ML estimates for real and hypothetical materials (not first-principles results).

When the point defect V_N in PrMg₂NbN₄ (space group Pmn2₁, no. 31) is calculated with ML-r2SCAN with HSE06 band edges (remark: further charges may be stable; 4f levels left out), the (0/-) defect level above the top of the valence band is 3.22 eV.
We ran ML-r2SCAN with HSE06 band edges on Fe on Zr's site in ZrTiO4 (space group P-1) (remark: further charges may be stable) and found that its (0/-) defect level above the top of the valence band is 1.40 eV.
When the point defect Sn_Au in Au₂SnSe₃ (space group Cc, no. 9) is calculated with ML-DD-RSH-CAM (remark: further charges may be stable), the (0/-) defect level above the top of the valence band is 1.30 eV.
When N on O's site in CsCaP3O9 (space group Pnma) is calculated with ML-r2SCAN with HSE06 band edges (remark: further charges may be stable), the (0/-) defect level above the top of the valence band is 2.52 eV.